Machine-learning estimates, not calculations

{"formula": "4H-carborundum", "case": "complex formed by Al on the Si site and an interstitial Fe atom", "xc": "ML-predicted HSE06", "complex binding energy for (Al_Si–Fe_i)^-1 from Al_Si^-1 + Fe_i^0 (positive = bound) [eV]": 0.18}